Estimates for ideal, clean interfaces

film of tetragonal CuAl2(110) on L10 MnPt(101)
functional: ML-estimated r²SCAN+rVV10
work of separation: 3.28 J m-2

film of rhombohedral Sb(0001) on monoclinic XeF3(10-1)
functional: ML-estimated r²SCAN+rVV10
remark: this method failed a lab check: work of separation
work of separation: 1.31 J m-2

film of emplectite BiCuS2(001) on tetragonal Ba3In2O6(001)
functional: ML-estimated r²SCAN+rVV10
work of separation: 0.53 J m-2

film of tetragonal Ti5Si4(001) on tetragonal BaHI(001)
functional: ML-estimated r²SCAN+rVV10
remark: this method failed a lab check: work of separation
work of separation: 0.73 J m-2

film of hexagonal Nb2GaC(0001) on bcc Nb(110)
functional: ML-estimated r²SCAN+rVV10
work of separation: 5.05 J m-2

film of tetragonal BaNb4O6(001) on tetragonal GeO2(100)
functional: ML-estimated r²SCAN+rVV10
remark: this method failed a lab check: work of separation
work of separation: 1.41 J m-2

film of TiSi2(001) [Fddd] on cubic NiMnSb(111)
functional: ML-estimated r²SCAN+rVV10
work of separation: 3.01 J m-2

film of hexagonal Hf(0001) on rhombohedral Ni3C(10-14)
functional: ML-estimated r²SCAN+rVV10
work of separation: 4.84 J m-2

film of cubic ScF3(110) on cubic GaN(110)
functional: ML-estimated r²SCAN+rVV10
work of separation: 1.49 J m-2

film of C-type Lu2O3(100) on cubic SrO(100)
functional: ML-estimated r²SCAN+rVV10
work of separation: 1.2 J m-2

film of cubic LiI(110) on tetragonal BaMoO4(101)
functional: ML-estimated r²SCAN+rVV10
work of separation: 0.42 J m-2

film of β-Mo2N(101) on cubic Si(111)
functional: ML-estimated r²SCAN+rVV10
remark: this method failed a lab check: work of separation
work of separation: 4.08 J m-2

film of cubic V3Si(100) on rhombohedral ScAlCO(01-12)
functional: ML-estimated r²SCAN+rVV10
remark: this method failed a lab check: work of separation
work of separation: 2.05 J m-2

Fm-3m K2Se(110) on R-3m B6O(01-12)
functional: ML-estimated r²SCAN+rVV10
work of separation: 0.98 J m-2

film of cubic BaS(100) on zinc-blende BeTe(100)
functional: ML-estimated r²SCAN+rVV10
work of separation: 0.76 J m-2

film of rhombohedral Bi2Te3(0001) on monoclinic Ag2SiS3(10-1)
functional: ML-estimated r²SCAN+rVV10
work of separation: 0.24 J m-2

Sr(111) on Mo5Si3(101) (W5Si3 structure)
functional: ML-estimated r²SCAN+rVV10
remark: this method has passed no lab check, and failed one on pairs that react
work of separation: 2.2 J m-2

P63mc ZnO(11-20) on Pnnm FeAs2(010)
functional: ML-estimated r²SCAN+rVV10
work of separation: 1.08 J m-2

film of orthorhombic LaScO3(100) on perovskite NdScO3(001)
functional: ML-estimated r²SCAN+rVV10
work of separation: 2.85 J m-2

film of chalcopyrite AgAlTe2(110) on trigonal MgI2(0001)
functional: ML-estimated r²SCAN+rVV10
work of separation: 0.16 J m-2

film of hexagonal Tb(10-10) on cubic SrMg(100)
functional: ML-estimated r²SCAN+rVV10
work of separation: 1.76 J m-2

Li(110) deposited on Sr-terminated SrZrO3(101) (orthorhombic perovskite type)
functional: ML-estimated r²SCAN+rVV10
remark: this method failed a lab check: a work of adhesion's change between two substrates
work of separation: 0.9 J m-2

film of cubic MgAu(110) on monoclinic HfSe3(001)
functional: ML-estimated r²SCAN+rVV10
remark: this method failed a lab check: work of separation
work of separation: 0.97 J m-2

film of orthorhombic SrSn(010) on cubic VH2(111)
functional: ML-estimated r²SCAN+rVV10
work of separation: 0.91 J m-2

film of hexagonal BaAgSb(11-20) on rhombohedral KLaTe2(0001)
functional: ML-estimated r²SCAN+rVV10
work of separation: 0.53 J m-2

film of hexagonal Cd(10-10) on α2-Ti3Al(10-10)
functional: ML-estimated r²SCAN+rVV10
work of separation: 2.65 J m-2

Y(0001) deposited on Ru-terminated RuSi(111) (caesium chloride type)
functional: ML-estimated r²SCAN+rVV10
remark: this method has passed no lab check, and failed one on pairs that react
work of separation: 3.92 J m-2

Fm-3m Cu(100) on I4/mmm Sr4As2O(101)
functional: ML-estimated r²SCAN+rVV10
remark: this method failed a lab check: work of separation
work of separation: 1.34 J m-2

film of trigonal ZrTe2(0001) on L12 VIr3(111)
functional: ML-estimated r²SCAN+rVV10
work of separation: 1.25 J m-2

film of cubic NbC(100) on cubic Yb(110)
functional: ML-estimated r²SCAN+rVV10
work of separation: 1.65 J m-2

film of Td-TaIrTe4(001) on tetragonal BiOI(001)
functional: ML-estimated r²SCAN+rVV10
remark: this method failed a lab check: work of separation
work of separation: 0.25 J m-2

film of tetragonal Nb3B2(100) on cubic PmPo(100)
functional: ML-estimated r²SCAN+rVV10
work of separation: 2.36 J m-2